# Predictions of a model fitted to DFT for possibly hypothetical materials

| crystal | symmetry | functional | states at Fermi level [per eV per atom] |
|---|---|---|---|
| La8Zn2Te | C2/m, no. 12 | ML-r²SCAN | 0.94 |